Machine-learning estimates for real and hypothetical materials (not simulated directly).

## orthorhombic Cs2Al2SeS3 (Pnma)
ML-r2SCAN with spin–orbit coupling results
linear spin-splitting coefficient for holes: 0.0000 eV Å

## monoclinic Ca8La2SnSe2S11 (Pc)
ML-r2SCAN meta-GGA results
phonon zero-point energy EZP: 33.4 meV atom⁻¹

## tetragonal Cu-In compound Cu4In (I4/m)
ML-r2SCAN meta-GGA results
N(EF): 0.285 per eV per atom

## Ba2TiMoN4 (P63/mmc)
ML-r2SCAN meta-GGA results
calculated density: 6.62 g/cm^3

## trigonal KSCN (P-31m)
ML-r2SCAN shifted to the HSE06 gap results
direct-transition absorption coefficient α(589 nm): 0.0 per μm

## ZnZrF6 (R-3)
ML-r2SCAN shifted to the HSE06 gap results
n at 589 nm: 1.48

## La2MgRh4As3 (P-4m2)
ML-r2SCAN meta-GGA results
imaginary part of the dielectric constant due to interband transitions at 2 eV: 16.0

## orthorhombic tin magnesium cobalt selenide (SnMg14CoSe16) (Pmmm)
ML-r2SCAN+U results
tensile modulus: 103 GPa

## trigonal yttrium magnesium lead sulfide (Y4MgPb2S9) (P-3)
ML-r2SCAN with spin–orbit coupling results
r2SCAN gap with SOC: 1.98 eV

## PdCoO2(01-12) [R-3m]/CaZrO3(100) [Pnma] interface
ML-r2SCAN+rVV10 with HSE06 band edges results
remark: this method failed a lab check
Schottky barrier Φp: 3.14 eV

## tetragonal nickel palladium sulfide (Ni4Pd6S) (P4/mmm)
ML-r2SCAN meta-GGA results
maximum atomic magnetic moment μ_max: 1.05 μ_B

## amorphous Al52Ni24Hf24 oxynitride with 52% N
ML-r2SCAN with HSE06's shift results
remark: a learned potential made the glass; this method failed a lab check
refractive index n at λ = 633 nm: 2.179